Estimates from a network trained on simulations for real and hypothetical materials (not first-principles results).

orthorhombic Mo2C (101) on a cubic PrPt2 (110) substrate was studied in ML-r2SCAN+rVV10 (remark: this method failed a lab check), where its W_sep equals 3.79 J/m2. hexagonal LaZn5 (10-10) on an orthorhombic YScO3 (001) substrate was studied in ML-r2SCAN+rVV10 (remark: this method failed a lab check), where its W_sep equals 1.70 J/m2.